Estimates for ideal, clean interfaces

ML-estimated r²SCAN+rVV10 run on LaMg3 (100)/LaNi2 (100) junction finished: work of separation = 2.43 J/m²
ML-estimated r²SCAN+rVV10 run on Hf2Si (211)/InSe (0001) [P6_3/mmc] junction (remark: this method failed a lab check: work of separation) finished: work of separation = 1.39 J/m²
ML-estimated r²SCAN+rVV10 run on Pt2B (0001)/ZrTe (10-11) junction finished: work of separation = 3.17 J/m²
ML-estimated r²SCAN+rVV10 run on Fm-3m Ir(111) on P63/mmc V2AlC(0001) finished: work of separation = 6.61 J/m²